Machine-learning estimates, not calculations

formula; method; remark; result
HfB12(100) [Fm-3m] on HfO2(100) [Pca2_1]; ML-estimated r²SCAN+rVV10; this method failed a lab check: work of separation; work of separation (WoS) 2.63 J m⁻²
YSi2(001) [I4_1/amd] on CuPN2(101) [I-42d]; ML-estimated r²SCAN+rVV10; this method failed a lab check: work of separation; work of separation (WoS) 2.48 J m⁻²
Ni5Ge3(110) [C2] on AlGaN2(100) [Pmc2_1] [wurtzite (11-20)]; ML-estimated r²SCAN+rVV10; this method failed a lab check: work of separation; work of separation (WoS) 1.84 J m⁻²
Cmcm CaAg(001) on I4/mmm Pa(110); ML-estimated r²SCAN+rVV10; -; work of separation (WoS) 2.11 J m⁻²
P63/mmc Zr2N2S(0001) on Fm-3m MgS(100); ML-estimated r²SCAN+rVV10; -; work of separation (WoS) 0.51 J m⁻²
NiAl(110) bonded to LiYF4(101); ML-estimated r²SCAN+rVV10; this method failed a lab check: a work of adhesion's change between two substrates; interfacial cleavage energy 0.47 J m⁻²
Ta2N(11-2-1) [P-31m] on CoGa(110) [Pm-3m]; ML-estimated r²SCAN+rVV10; -; work of separation (WoS) 3.49 J m⁻²
Fd-3m YRh2(100) on P63/mmc Tc(10-10); ML-estimated r²SCAN+rVV10; -; work of separation (WoS) 3.85 J m⁻²
MoTe2(001) [P2_1/m] on Ge2As2Te5(0001) [P-3m1]; ML-estimated r²SCAN+rVV10; this method failed a lab check: work of separation; work of separation (WoS) 0.3 J m⁻²
BiScO3(010) [Cc] on GaAs(110) [F-43m]; ML-estimated r²SCAN+rVV10; -; work of separation (WoS) 0.99 J m⁻²
CdP2(100) [Pna2_1] on GeSe(001) [Pnma]; ML-estimated r²SCAN+rVV10; -; work of separation (WoS) 0.46 J m⁻²
Pb(111) [Fm-3m] on V3Ge(111) [Pm-3n]; ML-estimated r²SCAN+rVV10; -; work of separation (WoS) 2.37 J m⁻²
TiAl(101) [P4/mmm] on Ba5Ta4O15(0001) [P-3m1]; ML-estimated r²SCAN+rVV10; this method failed a lab check: work of separation; work of separation (WoS) 1.09 J m⁻²
Fm-3m Ir2P(110) on Fd-3m PrPt2(110); ML-estimated r²SCAN+rVV10; -; work of separation (WoS) 3.57 J m⁻²
Mo2C(101) [Pbcn] on Ca(111) [Fm-3m]; ML-estimated r²SCAN+rVV10; -; work of separation (WoS) 2.47 J m⁻²
YbHg(100) [Pm-3m] on Nb2B3(010) [Cmcm]; ML-estimated r²SCAN+rVV10; -; work of separation (WoS) 2.67 J m⁻²
Pb(001) bonded to O-terminated PdCoO2(0001); ML-estimated r²SCAN+rVV10; this method has passed no lab check, and failed one on pairs that react; interfacial cleavage energy 2.31 J m⁻²
NaCl(110) [Fm-3m] on AlAs(100) [F-43m]; ML-estimated r²SCAN+rVV10; -; work of separation (WoS) 0.67 J m⁻²
RbH(110) [Fm-3m] on Ba2SnO4(001) [I4/mmm]; ML-estimated r²SCAN+rVV10; -; work of separation (WoS) 0.45 J m⁻²
V(110) on TaN-ended TaN(11−21) (ε-TaN structure); ML-estimated r²SCAN+rVV10; this method has passed no lab check, and failed one on pairs that react; interfacial cleavage energy 4.14 J m⁻²
Nb2Se(001) [C2/m] on K2SnCl6(100) [Fm-3m]; ML-estimated r²SCAN+rVV10; this method failed a lab check: work of separation; work of separation (WoS) 0.4 J m⁻²
RbAgO(110) [I4/mmm] on BaS3(100) [P-42_1m]; ML-estimated r²SCAN+rVV10; -; work of separation (WoS) 0.41 J m⁻²
Mg(0001) [P6_3/mmc] on Pt3Si(110) [C2/m]; ML-estimated r²SCAN+rVV10; -; work of separation (WoS) 3.27 J m⁻²
NiSi2(110) [Fm-3m] on Ca(110) [Fm-3m]; ML-estimated r²SCAN+rVV10; -; work of separation (WoS) 2.78 J m⁻²